Surrogate-model predictions

At the ML-r2SCAN+rVV10 level, cubic BaMoO₃(111)/hexagonal NbSi₂(0001) shows an ideal work of separation (W_sep) of 3.44 J/m2.
According to ML-r2SCAN+rVV10, trigonal Ti₆O(0001)/rhombohedral Bi(0001) has an ideal work of separation (W_sep) of 1.83 J/m2.
According to ML-r2SCAN+rVV10, hexagonal CuAlO₂(10-10)/TiO₂(100) [P4₂/mnm] has an ideal work of separation (W_sep) of 1.44 J/m2.
According to ML-r2SCAN+rVV10, cubic TaC(100)/CsCl-type ErMg(110) has an ideal work of separation (W_sep) of 2.68 J/m2.